These calculated values have been blurred a little, so none is exact

approximate HSE06 predicts that a Cl atom occupying a C site paired with a Si vacancy in 4H-SiC has a transition level above valence band (+1/0) of 1.68 eV. approximate HSE06 predicts that a phosphorus atom occupying a sulfur site beside a phosphorus atom occupying a sulfur site in 2H-MoS2 in P63/mmc (remark: P_S–P_S(0) has its parts in two layers; P_S–P_S(-1) has its parts in two layers) has a thermodynamic charge transition level (0/-1) from the valence band of 0.29 eV. approximate HSE06 gives the first-neighbour pair formed by a single C atom replacing N and Al occupying one B site in h-BN in P63/mmc a E(+1/0) − E_VBM of 0.43 eV. approximate HSE06 predicts that Sn occupying one Ga site next to interstitial N in wurtzite GaN in P63mc has a ε(+2/+1) above the valence band maximum of 1.59 eV. approximate HSE06 gives a single C atom replacing Si with the O_i defect as its nearest neighbour in α-quartz SiO2 (remark: C_Si–O_i(-2) is lower with its parts further apart) a thermodynamic charge transition level (0/-2) from the valence band of 4.44 eV. approximate HSE06 gives N on O's site next to P on Si's site in hafnon, HfSiO4 (remark: N_O–P_Si(+6) may not be converged; N_O–P_Si(+5) may not be converged; the host may rearrange around N_O–P_Si(+6)) a +6/+5 thermodynamic level (from VBM) of 0.52 eV. approximate HSE06 gives the nearest-neighbour pair of Sr on the Hf sublattice and substitutional N on the O site in Hf0.5Zr0.5O2 in hafnia's polar orthorhombic form, with Hf and Zr in alternate (001) planes a thermodynamic charge transition level (0/-1) from the valence band of 2.32 eV. approximate HSE06 gives Al on Sc's site next to Mg on Sc's site in bixbyite Sc2O3 (remark: the host may rearrange around Al_Sc–Mg_Sc(+1); the host may rearrange around Al_Sc–Mg_Sc(+2)) a +2/+1 ionization level above the VBM of 0.06 eV. approximate HSE06 predicts that a single Sn atom replacing Hf and a single Mg atom replacing Hf on neighbouring sites in monoclinic HfO2 (remark: the host may rearrange around Mg_Hf–Sn_Hf(+1); a lower state of Mg_Hf–Sn_Hf(+1) may be missing) has a +1/0 thermodynamic level (from VBM) of 0.59 eV. approximate HSE06 predicts that C on Si's site next to P on Si's site in β-Si3N4 (remark: C_Si–P_Si(-5) can rearrange into a lower defect; C_Si–P_Si(-5) has rearranged away from the named sites; the host may rearrange around C_Si–P_Si(-5); C_Si–P_Si(-5) may not be converged; some electrons of C_Si–P_Si(-5) may be the host's own) has a E(-3/-5) − E_VBM of 5.34 eV. approximate HSE06 gives a missing O atom in B4 ZnO a transition level above valence band (+2/0) of 1.48 eV. approximate HSE06 predicts that Zr at a site normally held by Ga and substitutional Be on the Ga site side by side in beta-Ga2O3 in C2/m has a position of the +1/0 level above the VBM of 0.18 eV.